# Surrogate-model predictions (not first-principles results)

| Compound | Space group | Method | Modulus of elasticity in shear [GPa] |
|---|---|---|---|
| orthorhombic Co₂NiO₄ | No. 74 | ML-r2SCAN+rVV10 | 81 |
| orthorhombic TiGa₂CoO₆ | No. 58 | ML-r2SCAN+U | 68 |